Compound & Symmetry & Theory & Remark & Result \\
\hline
Y2CoMnO6 & P21/c & ML-HSE06 & - & reflectivity below the band gap 0.16 \\
cubic double perovskite Ba$_{2}$IrO$_{6}$Y & - & ML-r2SCAN & probably metallic, and in good metals electrons carry most of the heat & minimal lattice thermal conductivity (k$_{min}$) 1.1 W m⁻¹ K⁻¹ \\
AlNiIrZn & I-4m2 & ML-r2SCAN & - & R(633 nm) 60 % \\
SrZn2As2 & P-3m1 & ML-r²SCAN+rVV10 & - & minimal lattice thermal conductivity (k$_{min}$) 0.69 W m⁻¹ K⁻¹ \\